Estimates, from a fitted model

Columns: ML-estimated band gap [electron-volts]; ML-estimated ΔH_f [eV/atom]; ML-estimated thermal conductivity [W m⁻¹ K⁻¹]
Mo<sub>0.96</sub>W<sub>0.04</sub>O<sub>0.62</sub>Se<sub>1.38</sub> (P6<sub>3</sub>/mmc), 1.57, -1.07, 17.0
Cs<sub>2</sub>Mn<sub>2.25</sub>Zn<sub>0.75</sub>Te<sub>4</sub>, 2.00, -0.86, 0.77
BaCdGeS4 (Fdd2), 3.32, -1.19, 1.07
SrBi<sub>2</sub>Zr<sub>3</sub>O<sub>10</sub>, 3.45, -2.91, 1.19
CaScO<sub>3</sub>, 3.27, -3.33, 5.5
CdGeS<sub>2</sub>, 2.00, -0.51, 1.62
Li<sub>5</sub>SiAs<sub>3</sub>, 1.75, -0.68, 3.80
Ti<sub>1.4</sub>Ge<sub>0.6</sub>H<sub>2</sub>O<sub>3</sub>, 2.03, -1.94, 2.13
Ga<sub>0.96</sub>In<sub>0.04</sub>As<sub>0.079</sub>Sb<sub>0.921</sub>, 0.64, -0.22, 9.1
CsCe<sub>2</sub>TlSe<sub>4</sub>, 1.85, -1.79, 0.80
CuBi<sub>0.8</sub>Sc<sub>0.2</sub>SeO, 0.84, -0.96, 0.83
SnH<sub>10</sub>F<sub>4</sub>O<sub>5</sub>, 6.37, -1.42, 1.50
Cu<sub>0.92</sub>Sb<sub>2</sub>Fe<sub>0.08</sub>F<sub>12</sub>, 3.56, -2.28, 2.05
CdAgAs, 0.16, -0.08, 1.19
BaBr<sub>0.9</sub>Cl<sub>0.1</sub>F, 6.89, -3.49, 1.33
HfS1.39Te0.61 (P-3m1), 0.94, -1.55, 3.46
Li<sub>2</sub>Cu<sub>2</sub>(CrO<sub>4</sub>)<sub>3</sub>, 1.63, -1.66, 2.30
NaInSe<sub>1.57</sub>S<sub>0.43</sub> (R-3m), 2.60, -0.99, 1.19
Eu0.9ZrHg0.1S3, 1.21, -2.02, 1.13
AgGa<sub>2.55</sub>In<sub>0.45</sub>As<sub>2</sub>Se<sub>2</sub>, 1.11, -0.44, 1.50
Sr3AlClO4, 5.71, -3.24, 1.87
Li<sub>2</sub>Mg<sub>13</sub>Si<sub>2</sub>Ge<sub>5</sub>, 0.70, -0.36, 2.88
In<sub>4</sub>Ge<sub>2.94</sub>Sn<sub>0.06</sub>Se<sub>6</sub>O<sub>6</sub>, 2.32, -1.14, 1.78
K<sub>3</sub>Sc<sub>3</sub>P<sub>4</sub>O<sub>14.4</sub>S<sub>1.6</sub>, 4.03, -2.88, 2.33
WS0.6Se1.4, 1.73, -0.71, 27.4
Rb2V0.85Nb0.15AgTe4, 0.85, -0.65, 0.57
Cr<sub>2</sub>C<sub>6</sub>N<sub>7</sub>, 3.10, 0.22, 7.0
Bi<sub>1.17</sub>Sb<sub>0.83</sub>Te<sub>3</sub>, 0.15, -0.14, 1.24
CaAg<sub>2</sub>GeS<sub>4</sub>, 1.92, -0.83, 0.63
Sb<sub>2</sub>P<sub>0.57</sub>Ir<sub>0.43</sub>, 0.20, -0.25, 3.09
BaScAgS<sub>3</sub> (Cmcm), 2.23, -1.79, 1.11
Sr2PrS2(PS4), 2.88, -1.77, 0.83